Estimates for ideal, clean interfaces

Task: estimate the estimated r2SCAN+rVV10 result for a P2₁/c Co₂Al₉ (001)/F4̄3m InP (110) stack (remark: this method failed a lab check: work of separation).
Answer: interface separation energy 1.56 J m-2

Q: What does estimated r2SCAN+rVV10 give for a Fm3̄m NaBr (110)/Pnma GeSe (100) stack?
A: The interface separation energy is 0.24 J m-2.